Calculated results with some random noise added

Formula & Symmetry & System & Functional & Remark & Result \\
\hline
ZnSe (zinc monoselenide) & - & diffusion of interstitial In, charge state +3 & approximate DFT (r2SCAN) & - & 3D migration energy barrier E_m 1.63 eV \\
AlN (aluminium nitride) & - & diffusion of interstitial Ag, charge state +1 & approximate DFT (r2SCAN) & - & E_mig within the (0 0 1) plane 0.72 eV \\
AlAs & F-43m & Mn migration by the interstitial mechanism, zinc-blende, charge +2, unpaired electrons: 5 & approximate hybrid DFT (HSE06) & - & 3D migration energy barrier E_m 0.65 eV \\
InP (indium monophosphide) & - & diffusion of interstitial N, charge state 0, unpaired electrons: 1 & approximate DFT (r2SCAN) & In r2SCAN, at the highest saddle, a mostly filled level lies 0.20 eV above the host's conduction edge, so with that method's gap the defect may not hold this charge there & 3D migration energy barrier E_m 1.8 eV \\
Si (elemental silicon) & - & diffusion of interstitial Hf, charge state +1, unpaired electrons: 3 & approximate hybrid DFT (HSE06) & If the spin changes on the way, to 1 unpaired electrons, the barrier in r2SCAN could be as low as 2.18 eV; If the spin changes on the way, to 1 unpaired electrons, the barrier in HSE06 could be as low as 2.21 eV & 3D migration energy barrier E_m 2.11 eV \\